Fe9GaAs2 (P63/mmc), (10-12) surface; ML-RPBE; C adsorption energy (RPBE) 2.0 eV
monoclinic Ca2HfTaP4(011) (P2/m); ML-RPBE; adsorption energy of OH calculated with the RPBE functional -1.1 eV
hexagonal YNi4Ga(10-10) (P-6m2); ML-r2SCAN meta-GGA; r2SCAN-calculated adsorption energy E_ads for CH3 -0.1 eV
monoclinic LiVP2Se6(100) (C2); ML-RPBE; O adsorption energy (RPBE) 1.1 eV
Ca2Ga7Ge (P4mm), (110) surface; an ML model of the study of adsorption in HSE06 (starting from r2SCAN's structures); CO adsorption energy (HSE06) -0.5 eV
rhombohedral Ta3SnC2S2(10-11) (R-3m); ML-RPBE; adsorption energy of CO calculated with the RPBE functional -1.0 eV
Hf4C3 (C2/m), (20-1) surface; an ML model of the study of adsorption in HSE06+D4 (starting from r2SCAN's structures); HSE06-D4 E_ad of H -1.1 eV
Ca3GeN (Pm-3m), (111) surface; ML-RPBE; H adsorption energy (RPBE) -0.9 eV